1. SrSe2 (space group P42/n, tetragonal): ML-r²SCAN K_0 41.2 GPa
2. KGeTe2 (space group Pbam, orthorhombic): ML-r²SCAN+rVV10 heat of formation -0.57 eV/atom
3. La6SbO12 (space group R-3, rhombohedral), (14-50) face: ML-r²SCAN surface energy per unit area 0.81 J/m^2
4. AlPSe (space group P213), (110) surface: ML-r²SCAN ionization potential 5.56 eV
5. Nb3OSe3 (space group P63/m, hexagonal): ML-r²SCAN predicted E_gap 0.00 eV
6. largely disordered ScIr/a-Al2O3: ML-r²SCAN (remark: a learned potential made the glass; this method failed a lab check) eWF 3.72 eV
7. PdK2S8O26 (space group P-1, triclinic), at 300 K: ML-r²SCAN isotopically pure lattice thermal conductivity 0.66 W/(m·K)
8. BiCa2Sr2AsO (space group I4mm, tetragonal): ML-r²SCAN+rVV10 (remark: without LO-TO splitting) highest-frequency Γ mode without LO–TO splitting 325 cm-1
9. C13H9ClN2O4 (space group P-1, triclinic): ML-r²SCAN+rVV10 effective mass of electrons 8.2 m_0
10. LaY7V8O32 (space group I-4): ML-r²SCAN low-frequency dielectric constant 15.9
11. glassy Al0.46Hf0.44Zr0.1O1.4N0.247: ML-r²SCAN+rVV10 (remark: a learned potential made the glass) mass density ρ_m 6.72 g cm⁻³
12. SrLi2Se2 (space group P-3m1, trigonal): ML-r²SCAN and r²SCAN+rVV10 low-frequency dielectric constant 8.8
13. monolayer MoSi2N4 on Al(111): ML-r²SCAN+rVV10 with HSE06 band edges (remark: this method failed a lab check) φ_Bn 0.24 eV
14. Ba3OSeS (space group P21/m, monoclinic), (10-2) face: ML-r²SCAN ionization potential 3.91 eV
15. Sc2FeSe4 (space group C2/m, monoclinic), (001) face, from the bulk band edges: ML-r²SCAN ionization potential 5.13 eV
16. Ti5Ta3Ho3S2O28 (space group Pc, monoclinic): ML-r²SCAN low-frequency dielectric constant 23.1